Surrogate-model predictions

1. Cmcm ScGe(010) on Pnma Sb2S3(101): surrogate r2SCAN+rVV10 (remark: this method failed a lab check: work of separation) separation work 1.42 J m-2
2. bcc K(100) on a hexagonal GaN(10-10) substrate: surrogate r2SCAN+rVV10 (remark: this method failed a lab check: work of separation) separation work 0.92 J m-2
3. cubic SrTiO3(100) on a rhombohedral SbI3(01-12) substrate: surrogate r2SCAN+rVV10 separation work 0.44 J m-2
4. Pm-3m SrMg(100) on Pm-3m ThTe(110): surrogate r2SCAN+rVV10 separation work 1.11 J m-2
5. monoclinic Ga2O3(100) on a tetragonal LaOBr(001) substrate: surrogate r2SCAN+rVV10 separation work 0.3 J m-2
6. tetragonal Ta2Ni(110) on a Heusler Co2MnSn(110) substrate: surrogate r2SCAN+rVV10 separation work 4.61 J m-2
7. P4/mmm FePt(001) on Pnnm FeAs2(101): surrogate r2SCAN+rVV10 (remark: this method failed a lab check: work of separation) separation work 3.29 J m-2
8. tetragonal PtS(101) on an InSe(0001) (P6_3/mmc) substrate: surrogate r2SCAN+rVV10 separation work 0.28 J m-2
9. Cmcm SrSn(001) on Pm-3m ZrRu(110): surrogate r2SCAN+rVV10 separation work 2.09 J m-2
10. orthorhombic FeAl3Si2(001) on a cubic InP(100) substrate: surrogate r2SCAN+rVV10 (remark: this method failed a lab check: work of separation) separation work 2.34 J m-2
11. C15 HfMo2(100) on a cubic KMgF3(100) substrate: surrogate r2SCAN+rVV10 (remark: this method failed a lab check: work of separation) separation work 1.09 J m-2
12. Nb-terminated NbB2(0001) (aluminium diboride structure) covered by Rh(111): surrogate r2SCAN+rVV10 (remark: this method has passed no lab check, and failed one on pairs that react) ideal work of separation (W_sep) 6.22 J m-2
13. tetragonal ZrSiS(001) on a hexagonal YCu5(0001) substrate: surrogate r2SCAN+rVV10 separation work 1.83 J m-2
14. hexagonal Ho(0001) on a hexagonal NbB2(0001) substrate: surrogate r2SCAN+rVV10 separation work 4.48 J m-2
15. enargite-type Cu3PSe4(010) on a hexagonal ZnS(10-10) [4H polytype] substrate: surrogate r2SCAN+rVV10 separation work 0.55 J m-2
16. MoSi2-type TaNi2(001) on a rhombohedral RbLaSe2(0001) substrate: surrogate r2SCAN+rVV10 (remark: this method failed a lab check: work of separation) separation work 0.34 J m-2
17. fcc Cu(100) on an orthorhombic Ca3VN3(100) substrate: surrogate r2SCAN+rVV10 (remark: this method failed a lab check: work of separation) separation work 1.09 J m-2
18. cubic RuAl(100) on a monoclinic As2Se3(010) substrate: surrogate r2SCAN+rVV10 (remark: this method failed a lab check: work of separation) separation work 3.14 J m-2
19. cubic SrTe(100) on a cubic YNiBi(100) substrate: surrogate r2SCAN+rVV10 separation work 1.34 J m-2
20. cubic TiIr3(110) on a rhombohedral Bi2Te2Se(0001) substrate: surrogate r2SCAN+rVV10 (remark: this method failed a lab check: work of separation) separation work 2.07 J m-2
21. delafossite PtCoO2(11-20) on a cubic Pd3Sn(100) substrate: surrogate r2SCAN+rVV10 separation work 2.42 J m-2
22. fcc Ag(110) on a perovskite GdScO3(001) substrate: surrogate r2SCAN+rVV10 (remark: this method failed a lab check: work of separation) separation work 1.08 J m-2
23. cubic LaB6(111) on a cubic CoAl2O4(111) substrate: surrogate r2SCAN+rVV10 (remark: this method failed a lab check: work of separation) separation work 1.29 J m-2
24. P-4m2 Ga2AsP(001) [zincblende (100)] on Pnma LaScO3(100): surrogate r2SCAN+rVV10 separation work 1.04 J m-2
25. SrO-terminated SrTiO3(001) (cubic perovskite structure) covered by Ca(001): surrogate r2SCAN+rVV10 (remark: this method failed a lab check: a work of adhesion's change between two substrates) ideal work of separation (W_sep) 0.64 J m-2
26. rutile RuO2(101) on a hexagonal WC(10-10) substrate: surrogate r2SCAN+rVV10 separation work 2.8 J m-2
27. C2221 Y3TaO7(110) on R-3m Sb2Te3(0001): surrogate r2SCAN+rVV10 separation work 0.37 J m-2
28. monoclinic LaVO4(001) on a tetragonal CuInS2(101) substrate: surrogate r2SCAN+rVV10 separation work 0.6 J m-2
29. monoclinic ScNbO4(110) on a cubic CsCl(110) substrate: surrogate r2SCAN+rVV10 separation work 0.43 J m-2
30. orthorhombic LaRh(010) on an antiperovskite Na3OCl(100) substrate: surrogate r2SCAN+rVV10 (remark: this method failed a lab check: work of separation) separation work 1.12 J m-2
31. Co(0001) on V2C(110) (ζ-Fe2N structure): surrogate r2SCAN+rVV10 (remark: this method has passed no lab check, and failed one on pairs that react) ideal work of separation (W_sep) 4.15 J m-2
32. tetragonal Pd4Se(001) on a tetragonal CoPt(001) substrate: surrogate r2SCAN+rVV10 separation work 3.91 J m-2